# Learned estimates of DFT results for known or invented materials

WIr on c-BN(110) by ML-r²SCAN with HSE06 band edges (remark: this method failed a lab check) => n-type Schottky barrier height 3.2 eV
PdO2 (palladium(IV) oxide) (P6_3mc) by ML-r²SCAN+rVV10 => effective mass of electrons 0.9 m0
NaCl(110) (Fm-3m) with a LiCl(100) (Fm-3m) overlayer, lattice match 2 by ML-r²SCAN+rVV10 with HSE06 band edges => ΔEv (LiCl relative to NaCl) 0.0 eV
amorphous Zr0.65Ti0.18La0.17O1.915 by ML-r²SCAN (remark: a learned potential made the glass) => static relative permittivity εr 25
amorphous HfSrOxNy (Hf:Sr = 95:5, O:N = 58:42) by ML-r²SCAN with HSE06's shift (remark: a learned potential made the glass; this method failed a lab check) => predicted optical band gap (Tauc) 3.4 eV
amorphous SrOxNy (O:N = 54:46) by ML-r²SCAN+rVV10 (remark: a learned potential made the glass) => energy of formation from the elements -1.7 eV atom⁻¹
LaCoGeH (P4/nmm) by ML-PBEsol => ΔHf -0.7 eV atom⁻¹
scheelite-type PbWO4(101)–Pb(111) interface by ML-r²SCAN+rVV10 with HSE06 band edges => n-type Schottky barrier height 1.8 eV
ZrSb2Ag (Fm-3m) by ML-r²SCAN => K0 89 GPa
amorphous Hf0.47La0.37Y0.16O1.735 by ML-r²SCAN+rVV10 (remark: a learned potential made the glass) => material density 7.5 g/cm³
C4H14Cl2N2S2Te (P-1) by ML-r²SCAN+rVV10 => mh* 7 m0
a-Si0.6Al0.4O0.72N0.72 gate dielectric on 3C-SiC by ML-r²SCAN with hybrid band edges (remark: a learned potential made the glass; this method failed a lab check) => electron injection barrier 2.8 eV
LaScO3–PbZr0.75Sn0.25O3 heterointerface, coherently strained to (001)-oriented PbHfO3 by an ML model of a dielectric-dependent hybrid with spin–orbit coupling (remark: this method failed a lab check) => ΔEc (PbZr0.75Sn0.25O3 relative to LaScO3) -2.0 eV
Ag (metallic silver), Ir as a dilute alloying solute by ML-r²SCAN => heat of solution ΔH_sol from the pure element 1.6 eV
TiGeTe2O6 (P1) by ML-r²SCAN+rVV10 (remark: without LO-TO splitting) => maximum zone-center phonon frequency (no LO-TO splitting) 792 cm⁻¹
ZnSnO3 (zinc tin trioxide) (R-3), (0001)-oriented surface by an ML model of the study of adsorption in HSE06+D4 (starting from r²SCAN's structures) => E_ads of OH (HSE06+D4) 2.5 eV